Formula & Space group & Method & Remark & Result \\
\hline
Ti2Ga on top of AlN(000-1) & - & ML-r2SCAN & - & specific interface energy γ_i 1.72 J m⁻² \\
amorphous Zr0.69Y0.14Al0.11Hf0.06Ox & - & ML-r2SCAN+rVV10 & a learned potential made the glass & mass density (ρ) 5.53 g cm⁻³ \\
Sr2V3ZnMoO9 & Cc, monoclinic & ML-r2SCAN+U & - & predicted E_gap 1.21 eV \\
amorphous Si-Sc-O-N (cation ratio Si:Sc = 94:6, N/(N+O) = 0.19) & - & ML-r2SCAN & a learned potential made the glass & DC dielectric constant 5.11 \\